Surrogate-model predictions

formula  functional  remark  work of separation [J/m²]
orthorhombic Pt2Ge3(100) deposited on cubic LaMg2(111)  ML-r2SCAN+rVV10  -  2.99
tetragonal InGaSb2(100) [zincblende (110)] deposited on tetragonal Cu2HgSiTe4(001)  ML-r2SCAN+rVV10  -  0.46
I4/mcm Ni2B(101) on C2/m BiS2(110)  ML-r2SCAN+rVV10  this method failed a lab check: work of separation  1.95
cubic ZrO2(110) deposited on trigonal BaSb2O6(10-12)  ML-r2SCAN+rVV10  -  1.96